Approximate values from a learned model for possibly hypothetical materials (not calculations):

Sc$_4$AlB$_4$N$_3$ (No. 166)
functional: ML-r2SCAN
estimated band gap: 0.0 eV

two-layer Nb$_2$PtTe$_6$
functional: ML-r2SCAN+rVV10
remark: this method failed a lab check
work of separation: 0.36 J/m^2

Ni$_6$CdSb (No. 225), (111) face
functional: ML-r2SCAN
work function: 4.6 eV

Mo$_4$Co$_3$ (No. 191)
functional: ML-PBEsol + spin-orbit coupling
room-temperature resistivity: 46 μΩ·cm

C$_{15}$H$_9$BrCl$_2$O (No. 4)
functional: ML-r2SCAN+rVV10
bulk modulus K: 12 GPa

ZrSn$_2$F$_8$ (No. 12), Zr and Sn on each other's sites, charge: 0
functional: ML-r2SCAN
energy cost of swapping two nearby atoms: 2.2 eV

Y3Mg13GaAu3 (R3m), (11-20) surface
functional: ML-RPBE
DFT-RPBE adsorption energy E$_{ads}$ of N: -1.4 eV

amorphous SiO2/HfO2 with an oxide layer of 75% W and 25% Tc
functional: ML-r2SCAN
remark: a learned potential made the glass; this method failed a lab check; the HfO2 is largely crystalline
threshold voltage shift: -0.22 V